Estimates for ideal, clean interfaces

surrogate r2SCAN+rVV10 run on tetragonal Pd4S (001)/orthorhombic Rh2O3 (100) junction (remark: this method failed a lab check: work of separation) finished: work of separation = 2.5 J/m²
surrogate r2SCAN+rVV10 run on cubic CoAl2O4 (110)/rhombohedral KPrO2 (10-14) junction finished: work of separation = 1.2 J/m²
surrogate r2SCAN+rVV10 run on P63mc MoN(11-20) on R-3m Ba3V2O8(0001) (remark: this method failed a lab check: work of separation) finished: work of separation = 1.2 J/m²
surrogate r2SCAN+rVV10 run on cubic Pd (110)/orthorhombic KO (110) junction (remark: this method failed a lab check: work of separation) finished: work of separation = 1.2 J/m²
surrogate r2SCAN+rVV10 run on rhombohedral LiPb (01-12)/monoclinic HfO2 (10-1) junction (remark: this method failed a lab check: work of separation) finished: work of separation = 1.2 J/m²
surrogate r2SCAN+rVV10 run on tetragonal V3B2 (100)/monoclinic Co2Al9 (101) junction finished: work of separation = 4.2 J/m²
surrogate r2SCAN+rVV10 run on I41md NbP(001) on Cmcm CaAg(001) finished: work of separation = 2.3 J/m²
surrogate r2SCAN+rVV10 run on cubic TiC (100)/tetragonal HgCdTe2 (100) [zincblende (110)] junction (remark: this method failed a lab check: work of separation) finished: work of separation = 0.5 J/m²
surrogate r2SCAN+rVV10 run on rhombohedral Bi2GeTe4 (0001)/rhombohedral RbNdS2 (0001) junction finished: work of separation = 0.3 J/m²
surrogate r2SCAN+rVV10 run on P6/mmm YB2(10-11) on P21/m NbSe3(001) finished: work of separation = 1.8 J/m²
surrogate r2SCAN+rVV10 run on trigonal Si3N4 (10-10)/orthorhombic SrTa2O6 (100) junction finished: work of separation = 2.6 J/m²
surrogate r2SCAN+rVV10 run on cubic ScPd3 (110)/rhombohedral NaTmS2 (0001) junction (remark: this method failed a lab check: work of separation) finished: work of separation = 1.2 J/m²
surrogate r2SCAN+rVV10 run on orthorhombic V6Si5 (010)/tetragonal VNi3 (001) junction finished: work of separation = 5.1 J/m²
surrogate r2SCAN+rVV10 run on P63/mmc Er(0001) on C2/m TaSb2(001) finished: work of separation = 3.3 J/m²
surrogate r2SCAN+rVV10 run on tetragonal TiH2 (101)/orthorhombic ScSi (001) junction finished: work of separation = 1.8 J/m²
surrogate r2SCAN+rVV10 run on Fm-3m Xe(110) on C2/m BiSe2(100) finished: work of separation = 0.2 J/m²
surrogate r2SCAN+rVV10 run on hexagonal TaSi2 (10-10)/TiSi2 (111) (Fddd) junction finished: work of separation = 2.9 J/m²
surrogate r2SCAN+rVV10 run on tetragonal TiGa3 (001)/rhombohedral NaN3 (01-12) junction (remark: this method failed a lab check: work of separation) finished: work of separation = 0.8 J/m²
surrogate r2SCAN+rVV10 run on cubic LiGa (100)/cubic VTc (110) junction finished: work of separation = 3.2 J/m²
surrogate r2SCAN+rVV10 run on cubic ZnAl2S4 (110)/cubic TiCoSb (110) junction finished: work of separation = 1.5 J/m²
surrogate r2SCAN+rVV10 run on cubic TaC (100)/tetragonal Y2BiO2 (103) junction finished: work of separation = 1.4 J/m²
surrogate r2SCAN+rVV10 run on trigonal ZrTe2 (0001)/rhombohedral Ti8C5 (0001) junction finished: work of separation = 2.2 J/m²
surrogate r2SCAN+rVV10 run on rhombohedral Pt3Te4 (0001)/orthorhombic Ag2BaSnS4 (010) junction (remark: this method failed a lab check: work of separation) finished: work of separation = 0.3 J/m²
surrogate r2SCAN+rVV10 run on Pm-3m HfRu(100) on Fm-3m K2Te(110) (remark: this method failed a lab check: work of separation) finished: work of separation = 1.2 J/m²
surrogate r2SCAN+rVV10 run on hexagonal RhTe (10-10)/cubic Mg2Sn (110) junction (remark: this method failed a lab check: work of separation) finished: work of separation = 0.9 J/m²
surrogate r2SCAN+rVV10 run on rhombohedral NaRhO2 (0001)/rhombohedral CrBr3 (0001) junction finished: work of separation = 0.6 J/m²
surrogate r2SCAN+rVV10 run on P-3m1 ZrTe2(0001) on Pnma Ru4Si3(001) finished: work of separation = 1 J/m²
surrogate r2SCAN+rVV10 run on cubic V3Ge (100)/orthorhombic GeSe (100) junction (remark: this method failed a lab check: work of separation) finished: work of separation = 2.1 J/m²
surrogate r2SCAN+rVV10 run on orthorhombic Ag2SiO3 (011)/monoclinic SrBi2O4 (100) junction finished: work of separation = 0.8 J/m²
surrogate r2SCAN+rVV10 run on Be (0001)/V2C (111) (ζ-Fe2N type) interface (remark: this method has passed no lab check, and failed one on pairs that react) finished: work of separation = 3.3 J/m²
surrogate r2SCAN+rVV10 run on hexagonal AlN (0001)A/trigonal SnS2 (0001) junction finished: work of separation = 1.2 J/m²
surrogate r2SCAN+rVV10 run on R3m NiS(11-20) on Fd-3m Fe3O4(100) finished: work of separation = 1.5 J/m²